Estimates for ideal, clean interfaces

1. P63/mmc Co(0001) deposited on Pnma YScO3(100): ML-estimated r²SCAN+rVV10 (remark: this method failed a lab check: work of separation) separation work 1.49 J/m2
2. Rh(111) on B-terminated Mo2B(001): ML-estimated r²SCAN+rVV10 (remark: this method has passed no lab check, and failed one on pairs that react) ideal work of separation (W_sep) 5 J/m2
3. Fd-3m YPt2(111) deposited on Fd-3m Ge(100): ML-estimated r²SCAN+rVV10 (remark: this method failed a lab check: work of separation) separation work 2.68 J/m2
4. P213 RuSi(110) on Pm-3m CsPbF3(110): ML-estimated r²SCAN+rVV10 separation work 0.91 J/m2
5. Be(0001) on MgO(110): ML-estimated r²SCAN+rVV10 (remark: this method failed a lab check: a work of adhesion's change between two substrates) ideal work of separation (W_sep) 1.79 J/m2
6. R-3m KYS2(10-14) deposited on Pnnm FeAs2(010): ML-estimated r²SCAN+rVV10 separation work 0.38 J/m2
7. Fm-3m K2SnCl6(100) deposited on P4/nmm BaHI(001): ML-estimated r²SCAN+rVV10 separation work 0.18 J/m2
8. Fm-3m LiF(100) on Pbca PdSe2(001): ML-estimated r²SCAN+rVV10 separation work 0.26 J/m2
9. Pm-3n Nb3Sn(110) on F-43m CuCl(110): ML-estimated r²SCAN+rVV10 (remark: this method failed a lab check: work of separation) separation work 2.44 J/m2
10. Cd(0001) on Ni2Si(100): ML-estimated r²SCAN+rVV10 (remark: this method has passed no lab check, and failed one on pairs that react) ideal work of separation (W_sep) 1.97 J/m2
11. Pm-3m TaIr3(111) on P63/mmc WS2(0001): ML-estimated r²SCAN+rVV10 (remark: this method failed a lab check: work of separation) separation work 1.3 J/m2
12. Fm-3m Rh(110) deposited on P4/mmm TiAl(001): ML-estimated r²SCAN+rVV10 separation work 5.99 J/m2
13. Pnnm Ti2Se(100) deposited on Pm-3m CsAu(110): ML-estimated r²SCAN+rVV10 (remark: this method failed a lab check: work of separation) separation work 1.32 J/m2
14. I4/mmm ZrAl3(101) deposited on Cmcm ZrGe2(021): ML-estimated r²SCAN+rVV10 separation work 2.73 J/m2
15. Na(110) on MoN(10−10): ML-estimated r²SCAN+rVV10 (remark: this method has passed no lab check, and failed one on pairs that react) ideal work of separation (W_sep) 1.36 J/m2
16. Fm-3m CoSi2(111) on Pm-3n V3Si(111): ML-estimated r²SCAN+rVV10 separation work 5.05 J/m2